ML estimates for materials that may not exist (not calculations)

[ML-r2SCAN] Zn3SnSe4 (space group I-42m, tetragonal): hole mass = 0.60 m_e
[an ML model of the study of adsorption in HSE06+D4 (starting from r2SCAN's structures)] MgIr9Cu26(01-12) slab (space group R3, rhombohedral): ΔE_ads of O (HSE06-D4) = 0.23 eV
[ML-HSE06] LiGdPo2 (space group R-3m, rhombohedral): predicted band gap E_g = 1.30 eV
[ML-r2SCAN with HSE06 band edges] Zr5Ge3/AlGaAs2(001) Schottky contact (remark: this method failed a lab check): n-type SBH = 0.82 eV
[ML-r2SCAN with HSE06's shift] non-crystalline P-Ge-Ag (36 at.% Ge and 21 at.% Ag, balance P) (remark: a learned potential made the glass; this method failed a lab check): predicted optical band gap (Tauc) = 0.64 eV
[ML-r2SCAN] CsZnEu3O6 (space group P-1, triclinic), at 300 K: k_L (no isotope scattering) = 2.39 W/m-K
[ML-r2SCAN] a-Co-B-Zr (17 at.% B and 6 at.% Zr, balance Co) (remark: a learned potential made the glass): dens. = 8.28 g/cc
[ML-r2SCAN+rVV10 with HSE06 band edges] CaO(100) on top of BiNbO4(010): VBO (CaO − BiNbO4) = 0.45 eV
[ML-RPBE] Pt13Zn3(111) slab (space group Amm2, orthorhombic): nitrogen adsorption energy calculated with the RPBE functional = 0.40 eV
[ML-r2SCAN] ordered Mg0.2Cd0.8Te(210) slab (space group I-4, tetragonal): ionization energy = 5.67 eV
[ML-r2SCAN+rVV10] Hf3Sb3AuSe13 (space group P4/mmm, tetragonal): modulus of rigidity (G) = 18.6 GPa
[ML-r2SCAN+rVV10] CrReAg2Br7O (space group P3m1, trigonal): effective mass of electrons = 4.1 m_e
[ML-r2SCAN] Ba2IrPtGa4 (space group Amm2, orthorhombic): modulus of rigidity (G) = 26.3 GPa
[ML-r2SCAN+U] Sr3Cr(AlO3)3 (space group R-3, rhombohedral) (remark: without LO-TO splitting): top zone-centre optical mode = 893 1/cm
[ML-HSE06 + SOC] In0.5Al0.125Ga0.375As/InxGa1−xP (x = 0.625) heterojunction, strained to InAs0.25P0.75 (001) (remark: this method failed a lab check): CBO (In0.625Ga0.375P − In0.5Al0.125Ga0.375As) = 0.29 eV
[ML-PBEsol] CrTl2 (space group I4/mcm), (211) surface: workfunction = 3.87 eV